Estimates for ideal, clean interfaces

When Ho(10$\bar{1}$0) on top of BaNb$_4$O$_6$(001) is calculated with surrogate r2SCAN+rVV10, the work of interfacial separation is 2.6 J m-2.

We ran surrogate r2SCAN+rVV10 on RhSi(111) on top of MoSe$_2$(0001) (remark: this method failed a lab check: work of separation) and found that its work of interfacial separation is 1.2 J m-2.

We ran surrogate r2SCAN+rVV10 on P63/mmc Hf(10-11) on P-43m Cu3NbS4(110) (remark: this method failed a lab check: work of separation) and found that its work of interfacial separation is 2.5 J m-2.

We ran surrogate r2SCAN+rVV10 on Ru(10$\bar{1}$0) on top of Ti$_3$AlC(100) and found that its work of interfacial separation is 5 J m-2.